Machine-learning estimates, not calculations

{"compound": "low quartz (O₂Si)", "system": "vacancy-phosphorus pair (V_Si–P_O)", "method": "ML-HSE06", "remark": "shallow levels aren't counted", "transition level above valence band (-1/-3) [eV]": 5.97}
{"compound": "SeZn", "system": "manganese-copper pair (Mnᵢ–Cuᵢ)", "method": "ML-estimated HSE06", "remark": "shallow levels aren't counted", "transition level above valence band (+2/+1) [eV]": 1.5}
{"compound": "BN", "space_group": "F-43m", "system": "defect pair of interstitial vanadium and interstitial hydrogen", "method": "ML-predicted HSE06", "remark": "shallow levels aren't counted", "transition level above valence band (+3/+2) [eV]": 1.17}
{"compound": "rutile GeO₂", "system": "vacancy-copper pair (V_Ge–Cu_Ge)", "method": "ML-HSE06", "remark": "shallow levels aren't counted", "transition level above valence band (-2/-3) [eV]": 2.22}
{"compound": "ordered Hf₀.₅Zr₀.₅O₂", "space_group": "Pc", "system": "tantalum-tantalum pair (Ta_Zr–Ta_Hf), atomically ordered alloy", "method": "ML-HSE06", "remark": "shallow levels aren't counted", "transition level above valence band (-3/-4) [eV]": 5.38}
{"compound": "m-HfO₂", "system": "sulfur-silver pair (S_O–Ag_Hf)", "method": "surrogate HSE06", "remark": "shallow levels aren't counted", "transition level above valence band (+3/+1) [eV]": 1.62}
{"compound": "2H-Se₂W", "system": "iron-fluorine pair (Feᵢ–F_Se)", "method": "surrogate HSE06", "remark": "shallow levels aren't counted", "transition level above valence band (0/-1) [eV]": 1.34}
{"compound": "OZn", "system": "nitrogen-lithium pair (Nᵢ–Liᵢ)", "method": "ML-HSE06", "remark": "shallow levels aren't counted", "transition level above valence band (+2/+1) [eV]": 0.53}
{"compound": "alpha-Al₂O₃", "system": "hydrogen-silicon pair (Hᵢ–Si_O)", "method": "ML-estimated HSE06", "remark": "shallow levels aren't counted", "transition level above valence band (-1/-3) [eV]": 7.36}
{"compound": "molybdenite (MoS₂)", "space_group": "P6₃/mmc", "system": "titanium-aluminum pair (Ti_Mo–Al_Mo)", "method": "estimated HSE06", "remark": "shallow levels aren't counted", "transition level above valence band (-2/-3) [eV]": 0.88}
{"compound": "GaN", "system": "nitrogen-tantalum pair (Nᵢ–Ta_Ga)", "method": "estimated HSE06", "remark": "shallow levels aren't counted", "transition level above valence band (+2/+1) [eV]": 1.16}
{"compound": "β-N₄Si₃", "system": "indium-boron pair (In_Si–B_Si)", "method": "estimated HSE06", "remark": "shallow levels aren't counted", "transition level above valence band (0/-1) [eV]": 0.82}
{"compound": "bixbyite In₂O₃", "space_group": "Ia-3", "system": "copper-vacancy pair (Cuᵢ–V_In)", "method": "ML-estimated HSE06", "remark": "shallow levels aren't counted", "transition level above valence band (+1/0) [eV]": 1.07}
{"compound": "hafnon (HfO₄Si)", "system": "titanium-indium pair (Ti_Hf–In_Si)", "method": "estimated HSE06", "remark": "shallow levels aren't counted", "transition level above valence band (-1/-2) [eV]": 4.32}
{"compound": "AsGa", "system": "niobium-boron pair (Nb_Ga–B_Ga)", "method": "surrogate HSE06", "remark": "shallow levels aren't counted", "transition level above valence band (+2/+1) [eV]": 0.36}
{"compound": "rutile (O₂Ti)", "system": "magnesium-fluorine pair (Mg_Ti–F_O)", "method": "ML-HSE06", "remark": "shallow levels aren't counted", "transition level above valence band (-1/-2) [eV]": 3.19}
{"compound": "4H-CSi", "space_group": "P6₃mc", "system": "magnesium-aluminum pair (Mg_C–Al_Si)", "method": "ML-predicted HSE06", "remark": "shallow levels aren't counted", "transition level above valence band (+1/0) [eV]": 1.1}
{"compound": "cubic BAs", "space_group": "F-43m", "system": "Ca on B's site next to P on As's site", "method": "ML-estimated HSE06", "remark": "shallow levels aren't counted", "transition level above valence band (0/-1) [eV]": 0.67}
{"compound": "tetragonal O₃SrTi", "system": "tin-indium pair (Sn_Sr–In_Ti)", "method": "estimated HSE06", "remark": "shallow levels aren't counted", "transition level above valence band (+1/-1) [eV]": 2.66}
{"compound": "diamond-cubic Ge", "space_group": "Fd-3m", "system": "In on Ge's site next to interstitial C", "method": "estimated HSE06", "remark": "shallow levels aren't counted", "transition level above valence band (0/-1) [eV]": 0.46}
{"compound": "cubic O₃Sc₂", "system": "germanium-silver pair (Ge_Sc–Ag_Sc)", "method": "ML-HSE06", "remark": "shallow levels aren't counted", "transition level above valence band (+1/0) [eV]": 1.26}
{"compound": "N₂OSi₂", "space_group": "Cmc2₁", "system": "manganese-fluorine pair (Mn_Si–F_O)", "method": "surrogate HSE06", "remark": "shallow levels aren't counted", "transition level above valence band (0/-1) [eV]": 3.02}
{"compound": "GaSb", "system": "vacancy-carbon pair (V_Ga–C_Sb)", "method": "ML-estimated HSE06", "remark": "shallow levels aren't counted", "transition level above valence band (-2/-3) [eV]": 0.4}
{"compound": "O₄SiZr", "space_group": "I4₁/amd", "system": "lithium-gallium pair (Li_Si–Ga_Si)", "method": "estimated HSE06", "remark": "shallow levels aren't counted", "transition level above valence band (+2/+1) [eV]": 0.15}